{"compound": "Th3H4IrPb5O8", "space_group": "Amm2", "method": "ML-HSE06", "predicted band gap [eV]": 1.18}